Rough figures, taken from calculations and perturbed at random

According to approximate DFT (r2SCAN), interstitial Ti (Ti$_{i}$) diffusion in β-Ga$_{2}$O$_{3}$ (space group C2/m) (q=+4) has a migration barrier along [0 0 1] of 1.38 eV.

At the approximate hybrid DFT (HSE06) level, Si on Hf's site next to interstitial H in HfZrO4 (space group Pc) (an ordered alloy) shows a binding energy for neutral pair from neutral constituents (> 0 is attractive) of 1.63 eV.

At the approximate hybrid DFT (HSE06) level, Ge on Al's site next to Ti on Al's site in α-Al2O3 (space group R-3c) shows a binding energy for (Ge$_{Al}$–Ti$_{Al}$)$^{1+}$ from Ge$_{Al}^{1+}$ + Ti$_{Al}^{0}$ (> 0 is attractive) of -0.03 eV.

According to approximate hybrid DFT (HSE06), F on O's site next to N on O's site in InGaZnO4 (space group P2/m) (an ordered alloy) (remark: F_O–N_O(+4) may not be converged; the host may rearrange around N_O(+3); N_O(+3) may not be converged) has a binding energy for (F$_{O}$–N$_{O}$)$^{4+}$ from F$_{O}^{1+}$ + N$_{O}^{3+}$ (> 0 is attractive) of -1.87 eV.

At the approximate hybrid DFT (HSE06) level, the Y–Zr complex (Y$_{Hf}$–Zr$_{Hf}$) in HfO$_{2}$ (space group Pca2$_{1}$) shows an acceptor ionization energy (0/1-) of 0.2 eV.

According to approximate hybrid DFT (HSE06), the B–Cd complex (B$_{Ga}$–Cd$_{Ga}$) in GaN has a binding energy for Fermi energy at the conduction band edge (> 0 is attractive) of 0.28 eV.

According to approximate hybrid DFT (HSE06), the S–H complex (S$_{C}$–H$_{i}$) in 4H-SiC (space group P6$_{3}$mc) has a binding energy for Fermi energy at the conduction band edge (> 0 is attractive) of 0.98 eV.

According to approximate hybrid DFT (HSE06), a vacancy of B next to a vacancy of N in BN (space group F-43m) (remark: v_N can rearrange into a lower defect) has a binding energy for (V$_{B}$–V$_{N}$)$^{2+}$ from V$_{B}^{0}$ + V$_{N}^{2+}$ (> 0 is attractive) of 3.61 eV.

At the approximate DFT (r2SCAN) level, Mn migration by the vacancy mechanism in TiSi2 (space group Fddd) (C54, on Ti's site, paired with a vacancy of Ti) shows a migration barrier along [0 1 1] of 4.25 eV.

At the approximate DFT (r2SCAN) level, Ge migration by the interstitial mechanism in AlN (space group P63mc) (wurtzite, charge 0) shows a (0 0 1) in-plane migration barrier of 1.68 eV.

At the approximate hybrid DFT (HSE06) level, the vacancy–vacancy complex (V$_{Ge}$–V$_{O}$) in alpha-quartz GeO$_{2}$ (remark: the host may rearrange around v_Ge–v_O(0); v_Ge–v_O(0) may not be converged; v_Ge–v_O can rearrange into a lower defect) shows a (1+/0) CTL above the VBM of 2.11 eV.

At the approximate hybrid DFT (HSE06) level, Mg on Ga's site next to Mg on Ga's site in zinc-blende GaAs (space group F-43m) shows a binding energy for Fermi energy at mid-gap (> 0 is attractive) of 0.03 eV.

According to approximate hybrid DFT (HSE06), the Se–N complex (Se$_{Si}$–N$_{i}$) in Si has a binding energy for (Se$_{Si}$–N$_{i}$)$^{1+}$ from Se$_{Si}^{1+}$ + N$_{i}^{0}$ (> 0 is attractive) of 2.01 eV.

According to approximate hybrid DFT (HSE06), the Al–C complex (Al$_{Zr}$–C$_{O}$) in monoclinic ZrO$_{2}$ has a (3+/2+) CTL above the VBM of 2.24 eV.

According to approximate hybrid DFT (HSE06), the As–vacancy complex (As$_{Ge}$–V$_{Ge}$) in Ge has a (2-/3-) CTL below the CBM of 0.27 eV.

At the approximate DFT (r2SCAN) level, interstitial Fe (Fe$_{i}$) diffusion in hexagonal La$_{2}$O$_{3}$ (space group P-3m1) (q=+1, unpaired electrons: 3) shows a (0 0 1) in-plane migration barrier of 1.13 eV.